Machine-learning estimates, not calculations

We ran ML-estimated HSE06 hybrid DFT on C substituting for Si complexed with Li at an interstitial site in β-Si3N4 and found that its binding energy (positive if they attract) (C_Si(-1) + Li_i(+1) → C_Si–Li_i(0)) is 2.04 eV.
When C at an interstitial site complexed with Cr at an interstitial site in alpha-quartz SiO2 is calculated with ML-HSE06 hybrid DFT, the binding energy (positive if they attract) (C_i(+1) + Cr_i(+1) → C_i–Cr_i(+2)) is 0.43 eV.